Li3LaP2 (space group P-3m1) | ML-HSE06 | electronic permittivity: 9.4
ordered Ba₀.₂₅Sr₀.₇₅Co₂O₄ (space group P2/c, #13) | ML-r2SCAN | electronic permittivity by r2SCAN: 5.55
O₂SnSr (space group P2₁/c, #14) | ML-r2SCAN | electronic permittivity by r2SCAN: 4.80
Br₆CsLiTe (space group P312, #149) | ML-r2SCAN | electronic permittivity by r2SCAN: 3.57
CdMg₂Se₃ (space group Cmcm, #63) | ML-HSE06 | electronic permittivity: 5.13
F₄FeNbO₂ (space group C2, #5) | ML-HSE06 | electronic permittivity: 3.28
Al₆As₄O₁₅ (space group P1̄, #2) | ML-HSE06 | electronic permittivity: 3.04
NaCON₄H (space group P1̄, #2) | ML-r2SCAN | electronic permittivity: 2.51
As₂MnO₈Si (space group I4̄m2, #119) | ML-r2SCAN+U and HSE06 | electronic permittivity: 3.14
C₁₁H₁₁N₃O₂ (space group Cc, #9) | ML-r2SCAN | electronic permittivity by r2SCAN: 3.02
Ba₄Pa₂Rb₆S₁₃ (space group Pna2₁, #33) | ML-r2SCAN | electronic permittivity by r2SCAN: 4.25
AlF₆InV (space group P312, #149) | ML-r2SCAN+U and HSE06 | electronic permittivity: 2.33
Ba₂CaLi₂O₁₀Sb₂Ti (space group Pmn2₁, #31) | ML-HSE06 | electronic permittivity: 3.84
Cu₅NbS₈TiZn (space group I4̄, #82) | ML-HSE06 | electronic permittivity: 6.48
Sr5Cr3F19 (space group P1) | ML-HSE06 | electronic permittivity: 2.29
CsGeScSe₄ (space group P2₁2₁2₁, #19) | ML-HSE06 | electronic permittivity: 5.08